Estimates, from a fitted model

# ML-estimated volume per atom [Å³/atom]; ML-estimated total thermal conductivity [W/(m K)]; ML-estimated Debye temperature θ_D [kelvin]
Ce$_3$FeSb$_5$, 27 1.75 219
CeB5ClO11, 12.8 5.3 451
Ba$_2$HoAu$_2$O$_6$F (P2$_1$/m, No. 11), 16.3 1.37 253
Be$_3$HSn, 12.0 30.0 469
CuH$_6$Te$_6$S$_2$O$_2$ (P2$_1$/c, No. 14), 18.6 1.13 181
Er4Pt13C4, 15.2 8.5 243
Ti$_2$Hf$_3$C$_2$Al$_3$, 15.7 23.7 444
Si$_2$Pt$_2$Hg, 16.6 25.8 227
Na$_4$Ta$_{11}$O$_{30}$, 11.3 2.83 427
P-6 As7Co3La2Ni9, 14.4 4.28 334
SrTa$_{0.98}$Sb$_{0.02}$F$_7$, 13.6 1.44 295
Ba$_3$F$_9$Fe, 15.7 1.74 280
ordered CsKCl$_3$, 35 0.74 138
K$_2$Cr$_2$AsHS$_{10}$, 23 1.04 234
Cs$_2$NaMoF$_6$, 17.5 1.29 267
CuS$_2$I (P2$_1$/c, No. 14), 25 2.03 195
TaB12, 7.5 46.0 861
In$_{16}$Pt$_7$Ti$_6$ (Fm$\bar{3}$m, No. 225), 19.1 8.2 236
Rb$_2$OsN$_3$Cl$_3$O$_5$, 20 0.96 158
SnBCNH$_3$Cl$_3$, 17.5 1.04 194
Li$_3$AlSi$_2$O$_7$, 10.8 4.19 696
YbSb5Co, 24 3.79 241
Ca$_2$Si$_2$W, 22 2.97 357
Cs3Ga2Ag3Te6, 35 0.402 134